In place of calculations or measurements, all entries below give a machine-learned model's estimate of what the named method would yield. Some random noise has been added.

This section concerns the Au(001)/monoclinic tungsten trioxide-structured WO3(001) junction incorporating Al at a dose of 9.2e14 cm^-2 (remark: not checked against measurements), whose relaxed interfacial work of separation in ML-r2SCAN is 1.12 J m⁻².
Method: ML-HSE06; property: E_bind (neutral pair from neutral constituents, isolated defects minus complex); structure: the Se–vacancy complex (SeO–VHf) in m-HfO2; value: 5.6 eV.
For reference, the ML-r2SCAN segregation energy (negative when the best interface site is more stable than a site inside the semiconductor) for an extra Ru atom between lattice sites at the plane of contact between In (body-centred tetragonal) and SiGe(100) (remark: an idealized interface) is -0.81 eV.
ML-r²SCAN+rVV10 interfacial work of separation for the interface between Pt3Sn(111) and S-terminated 211 MAX-structured Ti2SC(0001) containing Cl at an areal density of 5.2 nm^-2 (remark: this method has passed no lab check, and failed one on pairs that react): about 0.4 J m⁻².
